formula & symmetry & system & theory & remark & result \\
\hline
HoRh2Al2C & I4/mmm & - & ML-DFT-r2SCAN & - & plasma frequency ωp 4.43 eV \\
Ti4Cr2Si3O18 & Imm2 & - & ML-r2SCAN, without spin-orbit coupling, averaged at 300 K, over all directions & - & mean hole effective mass mh* 4.7 m₀ \\
palladium (Pd) & - & dilute Cu solute & ML-DFT-r2SCAN & - & solution energy referenced to the solute's elemental chemical potential -0.19 eV \\
P21/c Sr2B2O5(001) covered by P63/mmc AuSn(0001) & - & - & ML-r2SCAN+rVV10 & this method failed a lab check & work of separation W_sep 0.74 J/m² \\
(11-24)-oriented Dy9S8F11 surface & P63/mmc, #194 & from the bulk band edges & ML-DFT-HSE06 & 4f levels left out & ionization potential (IP) 5.98 eV \\
ML GaSe on a Cr(100) electrode & - & - & ML-r2SCAN+rVV10 with HSE06 band edges & this method failed a lab check & n-type barrier height 1.64 eV \\
Tb2BePd2 & I4/mmm, #139 & - & ML-r2SCAN, quasi-harmonic to first order & - & direction-averaged linear expansion coefficient αL(300 K) computed with the r2SCAN functional 11.7 10⁻⁶/K \\
amorphous 30.2In2O3·24.8Ga2O3·45SnO2 & - & - & ML-DFT-r2SCAN & a learned potential made the glass & εs 14.5 \\
PbSn0.5Ti0.5O3/La0.5Bi0.5Al0.25Sc0.75O3 interface, pseudomorphic on K0.5Ag0.5TaO3(001) & - & - & an ML model of a dielectric-dependent hybrid + spin-orbit coupling & this method failed a lab check & conduction band step from PbSn0.5Ti0.5O3 to La0.5Bi0.5Al0.25Sc0.75O3 0.58 eV \\
Rb2CsInAs2 & P1, #1 & - & ML-HSE06+D3 & - & estimated energy gap 1.09 eV \\
(100)-oriented La2Au3In5 surface & Cmc21, #36 & - & ML-DFT-r2SCAN & - & work function 3.94 eV \\
Heusler Ni2MnAl & - & nickel hopping between interstitial positions, path: the easiest & ML-r2SCAN on a learned potential's paths & - & Em 0.24 eV \\